Surrogate-model predictions

Calculations on Si substituting for Al next to interstitial C in wurtzite AlN in P63mc with ML-HSE06 yield a binding energy (positive if they attract) (Si_Al(+1) + C_i(+4) → Si_Al–C_i(+5)) of -2.39 eV.
With estimated DFT-HSE06, we obtain for Ni in an interstitial position paired with vanadium in an interstitial position in wurtzite gallium nitride a binding energy (positive if they attract) (between neutral defects) of 0.72 eV.
Calculations on the Ge_Al-P_Al pair in α-Al2O3 with estimated HSE06 yield a binding energy (Fermi level at mid-gap) of -0.79 eV.
Calculations on the Ge_Sr-La_Sr complex in tetragonal SrTiO3 with surrogate HSE06 yield a binding energy for all-neutral constituents of -0.01 eV.
Calculations on interstitial Mn with the La-on-Hf substitution as its nearest neighbour in monoclinic HfO2 with estimated HSE06 yield an equilibrium binding energy at the conduction band's bottom of 0.05 eV.
Calculations on the C_N-Li_Si pair in sinoite (Si2N2O) with estimated HSE06 yield an energy gain upon C_N(0) + Li_Si(0) → C_N–Li_Si(0) of 1.72 eV.
With ML-estimated HSE06, we obtain for the Cl_i-Na_i pair in β-Ga2O3 in C2/m a fixed-charge binding energy (q = 0) of 0.79 eV.
Calculations on the nearest-neighbour pair of Na on the Si sublattice and the In-on-Si substitution in β-Si3N4 with ML-HSE06 yield a charge-neutral pair binding energy of 0.92 eV.
Calculations on one Ni atom in an interstitial position and interstitial Na side by side in rhombohedral LaAlO3 in R-3c with ML-predicted HSE06 yield a binding energy (positive if they attract) (Fermi level at the valence band's top) of -0.39 eV.
With estimated HSE06, we obtain for C on S's site next to interstitial F in 2H-MoS2 a charge-neutral pair binding energy of 0.65 eV.
With ML-predicted HSE06, we obtain for a single W atom replacing Hf directly beside substitutional Be on the Zr site in HfZrO4 in Pc (an ordered alloy) a pair binding energy at total charge +1 of 0.84 eV.
With ML-estimated HSE06, we obtain for Si on Zr's site next to Zr on O's site in monoclinic ZrO2 a fixed-charge binding energy (q = +4) of 2.72 eV.
With surrogate DFT-HSE06, we obtain for a F-for-C substitution next to interstitial vanadium in 4H-silicon carbide an E$_{b}$ for $\mathrm{F_{C}}^{×}$ + $\mathrm{vanadium_{i}}$′ ⇌ ($\mathrm{F_{C}}$–$\mathrm{vanadium_{i}}$)′ (positive means attraction) of 2.73 eV.
With surrogate HSE06, we obtain for the nearest-neighbour pair of As at a site normally held by Ge and the H interstitial in SiGe, ordered as zinc blende (the real alloy is random) a binding energy (positive if they attract) (As_Ge(+1) + H_i(-1) → As_Ge–H_i(0)) of 0.65 eV.
With surrogate HSE06, we obtain for a nearest-neighbor pair of a magnesium atom occupying a boron site and lithium on the boron site in BN in F-43m a defect-pair binding energy for Li_B(0) + Mg_B(-1) → Li_B–Mg_B(-1) of 1.09 eV.
With ML-HSE06, we obtain for La on the Sn sublattice adjacent to one N atom in place of a host O atom in rutile SnO2 a binding energy (Fermi level at mid-gap) of 0.04 eV.